formula, functional, remark, Young's modulus [GPa]
a-Fe0.85Co0.08Y0.05B0.02, ML-DFT-r2SCAN, a learned potential made the glass; the modulus is about 15% above a fully relaxed glass's, 130
"melt-quenched amorphous SiH (atomic ratio Si:H = 55:45, ρ = 1.779 g/cm³)", ML-r2SCAN+rVV10, a learned potential made the glass, 47.8
amorphous As15Ge11Bi74, ML-r2SCAN+rVV10, a learned potential made the glass, 28.7
melt-quenched amorphous Ge0.69Si0.18Ba0.1Sr0.03Ox, ML-r2SCAN+rVV10, a learned potential made the glass, 52.6
melt-quenched amorphous B0.43Al0.3Nb0.27Ox, ML-r2SCAN+rVV10, a learned potential made the glass, 67
amorphous In85Ge8Zr7 oxide, ML-r2SCAN+rVV10, a learned potential made the glass, 108
amorphous Sb14As8Se78, ML-r2SCAN+rVV10, a learned potential made the glass, 15.1
melt-quenched amorphous Zn0.83Ga0.17Ox, ML-r2SCAN+rVV10, a learned potential made the glass, 89
melt-quenched amorphous Hf0.59La0.31Zn0.1Ox, ML-r2SCAN+rVV10, a learned potential made the glass, 115
melt-quenched amorphous Si0.61O0.39 (ρ = 1.882 g/cm³), ML-r2SCAN+rVV10, a learned potential made the glass, 66
amorphous W65Al35 oxynitride with 41% N, ML-r2SCAN+rVV10, a learned potential made the glass, 113
melt-quenched amorphous B0.78Ca0.16P0.06Ox, ML-r2SCAN+rVV10, a learned potential made the glass, 49.6